At the ML-DFT-r2SCAN level, a neutral vacant carbon site in FeMo₂C₂ (space group P4/mbm) (C-rich) shows a defect formation enthalpy ΔHf of 0.09 eV.
According to ML-r2SCAN+U, a neutral O vacancy in SrTiO3 (space group R3m) (O-rich) has a defect formation enthalpy ΔHf of 5.40 eV.
At the ML-DFT-r2SCAN level, a neutral vacant titanium site in Ti₄C₃O (space group R3̄m) (Ti-rich) shows a defect formation enthalpy ΔHf of 3.94 eV.
At the ML-DFT-r2SCAN level, a neutral vacant oxygen site in MgSnSi₂O₆ (space group C2/c) (O-rich) shows a defect formation enthalpy ΔHf of 5.47 eV.